Estimates for ideal, clean interfaces

Calculations on rhombohedral TlBiS2(10-14) with a rhombohedral RbSmS2(10-14) overlayer with surrogate r2SCAN+rVV10 yield a work of separation of 0.88 J/m².
With surrogate r2SCAN+rVV10, we obtain for tetragonal CuAlSe2(110) with a cubic CaF2(110) overlayer a work of separation of 0.95 J/m².
With surrogate r2SCAN+rVV10, we obtain for cubic Au(110) with a cubic BaNbO3(111) overlayer a work of separation of 2.58 J/m².
With surrogate r2SCAN+rVV10, we obtain for hexagonal WN(10-10) with a hexagonal NiSb(10-11) overlayer a work of separation of 1.77 J/m².
Calculations on hexagonal BN(0001) with a trigonal MgBe2N2(0001) overlayer with surrogate r2SCAN+rVV10 yield a work of separation of 0.29 J/m².
With surrogate r2SCAN+rVV10, we obtain for P63/mmc La(0001) on P4/mmm PdHg(101) a work of separation of 2.49 J/m².
Calculations on the V(110)/olivine-type BeAl2O4(100) interface with surrogate r2SCAN+rVV10 (remark: this method failed a lab check: a work of adhesion's change between two substrates) yield a work of separation of 2.1 J/m².
With surrogate r2SCAN+rVV10, we obtain for orthorhombic RuSb2(110) with a cubic MgPd(110) overlayer (remark: this method failed a lab check: work of separation) a work of separation of 1.86 J/m².
Calculations on tetragonal W2B(101) with an orthorhombic CrB4(100) overlayer with surrogate r2SCAN+rVV10 yield a work of separation of 5.52 J/m².
Calculations on the Bi(0001)/rock salt-type NbN(110) interface with surrogate r2SCAN+rVV10 (remark: this method has passed no lab check, and failed one on pairs that react) yield a work of separation of 1.3 J/m².
With surrogate r2SCAN+rVV10, we obtain for orthorhombic CuSe2(010) with a hexagonal MoP(10-11) overlayer a work of separation of 1.93 J/m².
Calculations on I41/amd Mo2N(001) on F-43m TaRuSb(110) with surrogate r2SCAN+rVV10 (remark: this method failed a lab check: work of separation) yield a work of separation of 3.1 J/m².